PbXe3F18N2 (No. 8) was studied in ML-r²SCAN+rVV10, where its mean electron mass equals 3.0 m_e.
Within ML-DFT-r2SCAN, W5Y5Ra3Ba2Rb5O30 (No. 216) is found to have a mean electron mass of 1.03 m_e.
Within ML-DFT-r2SCAN, AgO2 (Pna21) is found to have a mean electron mass of 2.11 m_e.
Within ML-DFT-r2SCAN, Ca2BVO6 (No. 12) is found to have a mean electron mass of 2.9 m_e.
Within ML-r²SCAN+U, Mn15O20Cl6 (Fm-3m) is found to have a mean electron mass of 2.9 m_e.
Within ML-DFT-r2SCAN, SnMg2O4 (No. 74) is found to have a mean electron mass of 0.34 m_e.
Within ML-r²SCAN+rVV10, Ru2OBr8 (No. 12) is found to have a mean electron mass of 3.2 m_e.
Within ML-DFT-r2SCAN, Na2SnSi2O8H2 (No. 107) is found to have a mean electron mass of 0.50 m_e.
Within ML-r²SCAN+rVV10, Ca(ClO3)2·2H2O (No. 19) is found to have a mean electron mass of 4.1 m_e.
Cs2KTlCl6 (Fm-3m) was studied in ML-r²SCAN+rVV10, where its mean electron mass equals 0.69 m_e.
BaCuPtF6 (C2) was studied in ML-DFT-r2SCAN, where its mean electron mass equals 34 m_e.
Within ML-DFT-r2SCAN, BiCsO3 (No. 148) is found to have a mean electron mass of 0.53 m_e.
Within ML-r²SCAN, without spin-orbit coupling, KGe3SbP5 (P41212) is found to have a mean electron mass of 0.72 m_e.
C2H4Br2O4 (Pmmn) was studied in ML-r²SCAN+rVV10, where its mean electron mass equals 2.49 m_e.
Cu3Er2P10Cl6O46 (No. 4) was studied in ML-DFT-r2SCAN, where its mean electron mass equals 19.2 m_e.
Within ML-r²SCAN+U, NiMg7O8 (No. 123) is found to have a mean electron mass of 8.6 m_e.
Within ML-DFT-r2SCAN, EuAl3La4O12 (No. 5) is found to have a mean electron mass of 21.0 m_e.
RbKSnO3 (P4/n) was studied in ML-DFT-r2SCAN, where its mean electron mass equals 0.45 m_e.
Within ML-r²SCAN+rVV10, Tl2TaSBr5 (I4mm) is found to have a mean electron mass of 1.09 m_e.
Within ML-DFT-r2SCAN, Ni2In-type BaH2 is found to have a mean electron mass of 0.54 m_e.
MnSi2B2O8 (P-3) was studied in ML-DFT-r2SCAN, where its mean electron mass equals 2.31 m_e.
Within ML-HSE06 with spin-orbit coupling where it matters, over all directions, Cr2MgBaO8 (No. 164) is found to have a mean electron mass of 4.3 m_e.
Within ML-r²SCAN+U+rVV10, FeMn4Mg2K8Cl22 (No. 164) is found to have a mean electron mass of 18.8 m_e.
MgHg3As3S4Cl4 (P63mc) was studied in ML-DFT-r2SCAN, where its mean electron mass equals 1.22 m_e.
Within ML-r²SCAN+rVV10, PuScK2Te4 (No. 10) is found to have a mean electron mass of 11.5 m_e.
WSnBaK4Se4O4 (No. 164) was studied in ML-DFT-r2SCAN, where its mean electron mass equals 0.78 m_e.
Within ML-r²SCAN+rVV10, K4P2O6·4H2O (P21/c) is found to have a mean electron mass of 0.58 m_e.
Within ML-DFT-r2SCAN, Gd3BiO7 (Cmcm) is found to have a mean electron mass of 0.65 m_e.
Within ML-r²SCAN+rVV10, PrRbO2 (No. 166) is found to have a mean electron mass of 0.63 m_e.
MgZrN2 (I41/amd) was studied in ML-DFT-r2SCAN, where its mean electron mass equals 0.28 m_e.
Cs2InAsTe (Ima2) was studied in ML-r²SCAN+rVV10, where its mean electron mass equals 0.275 m_e.
PuTlI4 (No. 12) was studied in ML-r²SCAN+rVV10, where its mean electron mass equals 12.3 m_e.